ML-r²SCAN gives CaAlSiP3 [P21] (at 300 K) a kL (no isotope scattering) of 5.6 W/m·K.
ML-r2SCAN+rVV10 gives Ga2Ge15MgN32Zr7 [P1, #1] (temperature: 300) a direction-averaged phonon thermal conductivity of the isotopically pure crystal at 300 K from the Boltzmann transport equation with r2SCAN of 15.3 W/m·K.
ML-r²SCAN predicts that MoO4Zn [Pbcn, #60] has a direction-averaged phonon thermal conductivity of the isotopically pure crystal at 300 K from the Boltzmann transport equation with r2SCAN of 2.68 W/m·K.
ML-r2SCAN+rVV10 predicts that Cd3F2Te2 [P4_2/nmc, #137] (temp. 300 K) has a kL (no isotope scattering) of 1.12 W/m·K.
ML-r2SCAN+rVV10 gives MgIn2SeS3 [P41] (temperature: 300) a direction-averaged phonon thermal conductivity of the isotopically pure crystal at 300 K from the Boltzmann transport equation with r2SCAN of 4.7 W/m·K.
ML-r2SCAN+rVV10 predicts that K4Au3I [R-3m] has a direction-averaged phonon thermal conductivity of the isotopically pure crystal at 300 K from the Boltzmann transport equation with r2SCAN of 0.47 W/m·K.
ML-r2SCAN+rVV10 gives AuGaIn2S6Zn [I-4, #82] (temp. 300 K) a kL (no isotope scattering) of 0.76 W/m·K.
ML-r2SCAN+rVV10 predicts that AsGeNaS3 [Cmmm, #65] has a direction-averaged phonon thermal conductivity of the isotopically pure crystal at 300 K from the Boltzmann transport equation with r2SCAN of 1.39 W/m·K.
ML-r²SCAN predicts that B3CaLa7N10Se [P-1, #2] (temp. 300 K) has a kL (no isotope scattering) of 2.09 W/m·K.
ML-r²SCAN predicts that Ag2B6CrMgP12Re2 [Cmc2_1, #36] has a direction-averaged phonon thermal conductivity of the isotopically pure crystal at 300 K from the Boltzmann transport equation with r2SCAN of 6.6 W/m·K.
ML-r²SCAN gives α-CuI2O6 (temp. 300 K) a kL (no isotope scattering) of 1.75 W/m·K.
ML-r²SCAN gives Bi2Ge3O42Pt2SmTb9Ti7 [P-3m1, #164] (temperature: 300) a direction-averaged phonon thermal conductivity of the isotopically pure crystal at 300 K from the Boltzmann transport equation with r2SCAN of 1.92 W/m·K.
ML-r2SCAN+U predicts that Cs2F26NpTe3V3 [P-1, #2] (temp. 300 K) has a kL (no isotope scattering) of 0.62 W/m·K.
ML-r²SCAN gives AlBa3Ca3F7 [R-3m, #166] (temp. 300 K) a kL (no isotope scattering) of 1.90 W/m·K.
ML-r²SCAN gives Mg6NaS8Sm [R3m, #160] a direction-averaged phonon thermal conductivity of the isotopically pure crystal at 300 K from the Boltzmann transport equation with r2SCAN of 8.2 W/m·K.
ML-r2SCAN+rVV10 predicts that TiMn2In4SnAs8 [I-42m] (at 300 K) has a kL (no isotope scattering) of 8.5 W/m·K.
ML-r²SCAN predicts that B3O6Ti [C2/m, #12] has a direction-averaged phonon thermal conductivity of the isotopically pure crystal at 300 K from the Boltzmann transport equation with r2SCAN of 14.8 W/m·K.
ML-r²SCAN gives CuO4Se [C222_1, #20] (temp. 300 K) a kL (no isotope scattering) of 2.50 W/m·K.
ML-r²SCAN gives Ag2BiInO4 [P-3m1, #164] (temp. 300 K) a kL (no isotope scattering) of 7.4 W/m·K.
ML-r²SCAN predicts that Cs3In11S18 [C2/m, #12] (temp. 300 K) has a kL (no isotope scattering) of 0.69 W/m·K.
ML-r²SCAN gives Bi2DyIO4 [P4/mmm, #123] (temp. 300 K) a kL (no isotope scattering) of 5.7 W/m·K.
ML-r2SCAN+U gives Mo2O23P4Si4 [P-1, #2] (temp. 300 K) a kL (no isotope scattering) of 1.70 W/m·K.
ML-r²SCAN gives Bi2O6PdZn [R-3, #148] (temp. 300 K) a kL (no isotope scattering) of 2.08 W/m·K.
ML-r²SCAN predicts that O9SrTe2Y2Zn [P2_1/c, #14] has a direction-averaged phonon thermal conductivity of the isotopically pure crystal at 300 K from the Boltzmann transport equation with r2SCAN of 1.91 W/m·K.
ML-r²SCAN gives FK2O4SrTa [Pnma, #62] (temp. 300 K) a kL (no isotope scattering) of 1.03 W/m·K.
ML-r²SCAN predicts that As2Au2O8Pt [C2/m, #12] (temperature: 300) has a direction-averaged phonon thermal conductivity of the isotopically pure crystal at 300 K from the Boltzmann transport equation with r2SCAN of 7.3 W/m·K.
ML-r²SCAN gives Ba2Fe2KN3 [C2/c, #15] (temp. 300 K) a kL (no isotope scattering) of 2.44 W/m·K.
ML-r²SCAN gives delafossite CuNdO2 (temp. 300 K) a kL (no isotope scattering) of 15.4 W/m·K.
ML-r²SCAN predicts that Sr7Pt(BO3)6 [R-3] (at 300 K) has a kL (no isotope scattering) of 1.45 W/m·K.
ML-r²SCAN gives GeMgN4Sr3 [Pnna, #52] (temp. 300 K) a kL (no isotope scattering) of 3.8 W/m·K.
ML-r²SCAN gives GeN4Zn2Zr [Cc, #9] (temp. 300 K) a kL (no isotope scattering) of 18.7 W/m·K.
ML-r²SCAN gives CdLi4O11Se2Si [Cmm2, #35] (temp. 300 K) a kL (no isotope scattering) of 2.57 W/m·K.